Estimated by a model fitted to DFT

When a film of L12 Ni3Si(110) on rhombohedral Ni3C(01-12) is calculated with ML-estimated r2SCAN+rVV10, the work of separation is 4.55 J/m².